Estimated by a model fitted to DFT

surrogate HSE06 run on monoclinic HfO2 (P21/c), extra O atom between lattice sites next to substitutional Ba on the Hf site finished: binding energy (positive if they attract) (Ba_Hf(-2) + O_i(-2) → Ba_Hf–O_i(-4)) = 0.04 eV